{"formula": "h-BN monolayer contacted by Mo (100)", "xc": "ML-r2SCAN+rVV10", "unrelaxed W_sep [J m-2]": 1.50}
{"formula": "monolayer SnSe on Au(100)", "xc": "ML-r2SCAN+rVV10", "unrelaxed W_sep [J m-2]": 1.02}
{"formula": "BiOI monolayer contacted by Ti2CCl2", "xc": "ML-r2SCAN+rVV10", "unrelaxed W_sep [J m-2]": 0.23}
{"formula": "PtSe2 monolayer contacted by Rh (110)", "xc": "ML-r2SCAN+rVV10", "unrelaxed W_sep [J m-2]": 1.98}
{"formula": "SnO monolayer contacted by Sn (101)", "xc": "ML-r2SCAN+rVV10", "unrelaxed W_sep [J m-2]": 0.34}
{"formula": "MoSi2N4 monolayer contacted by NbC (100)", "xc": "ML-r2SCAN+rVV10", "unrelaxed W_sep [J m-2]": 0.46}
{"formula": "TiS3 monolayer contacted by 1T-TaS2", "xc": "ML-r2SCAN+rVV10", "unrelaxed W_sep [J m-2]": 0.30}
{"formula": "MoSSe monolayer (S side down) contacted by TiS2", "xc": "ML-r2SCAN+rVV10", "unrelaxed W_sep [J m-2]": 0.29}
{"formula": "monolayer InSe on Re(0001)", "xc": "ML-r2SCAN+rVV10", "unrelaxed W_sep [J m-2]": 2.33}
{"formula": "monolayer Sb2Te3 on Ti(10-11)", "xc": "ML-r2SCAN+rVV10", "unrelaxed W_sep [J m-2]": 4.44}
{"formula": "GeSe monolayer contacted by Ca2N", "xc": "ML-r2SCAN+rVV10", "unrelaxed W_sep [J m-2]": 2.25}
{"formula": "α-In2Se3 monolayer (octahedral In down) contacted by Ru (10-11)", "xc": "ML-r2SCAN+rVV10", "unrelaxed W_sep [J m-2]": 3.69}
{"formula": "PbI2 monolayer contacted by RuO2 (110)", "xc": "ML-r2SCAN+rVV10", "unrelaxed W_sep [J m-2]": 0.29}
{"formula": "TiS3 monolayer contacted by Sn (100)", "xc": "ML-r2SCAN+rVV10", "unrelaxed W_sep [J m-2]": 0.43}
{"formula": "PbI2 monolayer contacted by HfSiS", "xc": "ML-r2SCAN+rVV10", "unrelaxed W_sep [J m-2]": 0.23}
{"formula": "GaTe monolayer contacted by NbS2", "xc": "ML-r2SCAN+rVV10", "unrelaxed W_sep [J m-2]": 0.29}